These calculated values have been blurred a little, so none is exact

Formula & Space group & Case & Method & Binding energy (positive if they attract) (Fermi level at the conduction band's bottom) [eV] \\
\hline
HfO2 & Pca21 & La on Hf's site next to Mg on Hf's site & approximate HSE06 & -0.04 \\